γ-tantalum oxynitride, substitutional F impurity at the O site (F_O) by ML-r2SCAN with HSE06 band edges (remark: further charges may be stable) -> charge-state transition level (0/+) referenced to the VBM 3.40 eV
Pt7In3(10-1) surface [C2/m, no. 12] by ML-r2SCAN -> E_surf 1.42 J/m²